Neural-network predictions for possibly hypothetical materials (not simulated directly).

At the ML-r2SCAN meta-GGA level, Sc12Cr6Ag2SnSb2Au [Amm2, orthorhombic] shows a bare plasma frequency ωpl of 1.96 eV.